According to ML-r2SCAN, Ho(SO4)(OH) (C2/c) has a hole effective mass of 4 m₀.